All values below are estimates from a machine-learned model of what the named method would give, not calculations or measurements. Some random noise has been added.

Property: interfacial dopant segregation energy; system: an extra Mn atom between lattice sites located at the SiGe (110)/Re boundary (remark: an idealized interface); estimated r2SCAN meta-GGA value: about -2.71 eV.
Using estimated r2SCAN meta-GGA, we find that the segregation energy per atom (most stable interface position minus a position inside the semiconductor) for an interstitial vanadium atom sitting between the YGe film and the Si (111) surface (remark: an idealized interface) is -1.9 eV.
The estimated r2SCAN meta-GGA prediction for the dopant segregation energy (best interface site relative to the semiconductor interior, negative if the interface is preferred) of C on the Ge sublattice in the interfacial region of ScPd3 (relaxed from COD 1523568)/Ge (111) (remark: an idealized interface) is -0.16 eV.
If you need the dopant segregation energy (positive if the dopant prefers the semiconductor interior to every interface site) for the Mn_i defect at the buried interface of amorphous Al2Mg2O5-covered Si (001) (remark: an idealized interface; a learned potential made the glass), estimated r2SCAN meta-GGA gives 0.0 eV.
The estimated r2SCAN meta-GGA value of the interfacial segregation energy (energy at the preferred interface site, taking the semiconductor interior as zero) for P occupying one Si site placed at the YGa2-on-Si (111) interface (remark: an idealized interface) is -1.00 eV.
For reference, the estimated r2SCAN meta-GGA interface segregation energy (referenced to the dopant inside the semiconductor, negative if the best interface site attracts it) for a substitutional Bi atom placed at the amorphous Al2Si2O7-on-Ge (001) interface (remark: an idealized interface; a learned potential made the glass) is -1.5 eV.
Within estimated r2SCAN meta-GGA, the segregation energy (best interface site versus semiconductor bulk, negative values favour pile-up) for a single In atom replacing Si at the buried interface of CaGe (CrB type)-covered Si (001) (remark: an idealized interface) comes to about -0.8 eV.
The dopant segregation energy for the Be-on-Si substitution at the interface between VN and Si (110) (remark: an idealized interface), according to estimated r2SCAN meta-GGA, is -2.5 eV.
If estimated r2SCAN meta-GGA is used for a single Pd interstitial at the interface of Ni2B (relaxed from COD 1511265) on Si (001) (remark: an idealized interface), the resulting interfacial dopant segregation energy is about -1.6 eV.
